Estimates from a network trained on simulations for materials that may not exist (not first-principles results):

[ML-r2SCAN+rVV10] Fm-3m thorium monophosphide (100) grown on Pmn2_1 Cu2MgSiSe4(010) (remark: this method failed a lab check): separation work = 0.9 J m-2
[ML-DD-RSH-CAM] LiO2Pr (space group P2_1/c, no. 14), substitutional zirconium impurity at the praseodymium site (Zr(Pr)) (remark: further charges may be stable; 4f levels left out): (0/−1) thermodynamic transition level above the valence band edge = 5.6 eV
[ML-r²SCAN] amorphous Al-Si-Ti-O-N (cation ratio Al:Si:Ti = 50:45:5, N/(N+O) = 0.29) (remark: a learned potential made the glass): formation energy E_f = -2.4 eV per atom
[ML-r2SCAN+rVV10 with HSE06 band edges] P6/mmm ThIr5(0001)/P2_1/m Bi2In4S9(001) (remark: this method failed a lab check): Schottky barrier height for electrons = 0.5 eV
[ML-r²SCAN] Hf2AgGa (space group P4mm): formation energy per atom = -0.2 eV per atom
[ML-r2SCAN with HSE06 band edges] Ag2ZnGeSe4 (space group I-4), Se on Ge's site, in the growth that favours it most (remark: further charges may be stable): defect formation energy at mid-gap = 1.6 eV
[ML-r²SCAN] Al7AsN8 (space group Cm, no. 8) (remark: without LO-TO splitting): maximum zone-center phonon frequency (no LO-TO splitting) = 836 1/cm
[ML-r2SCAN+rVV10] CaIn4P4S (space group R3m), (0001) surface: γ_surf = 1.0 J m-2
[ML-r2SCAN+rVV10] amorphous LaAlOx (La:Al = 51:49) (remark: a learned potential made the glass): Young modulus = 92 GPa
[ML-HSE06] Cs2Ga3H12Ir3Zn2 (space group Cmm2, no. 35): predicted energy gap = 2.3 eV
[ML-r2SCAN+rVV10] amorphous Si5CN4 (2.741 g/cm3) (remark: a learned potential made the glass): ΔE_f = -0.6 eV per atom
[ML-r2SCAN+rVV10] Mg2Zn6CdSe9 (space group Amm2), (001) surface: E_vac − E_VBM = 6.1 eV
[ML-HSE06] Cl6Mg2W (space group C2/m, no. 12): predicted energy gap = 3.0 eV
[ML-HSE06] H18C25SN8 (space group I4mm, no. 107): predicted energy gap = 3.0 eV
[ML-r2SCAN+rVV10] chalcopyrite GaLiSe2, (1 1 1)-oriented surface: γ_surf = 0.7 J m-2
[ML-r2SCAN+rVV10 with HSE06 band edges] Fm-3m Pt(100) on P3121 GeO2(10-10) (remark: this method failed a lab check): Schottky barrier height for electrons = 2.3 eV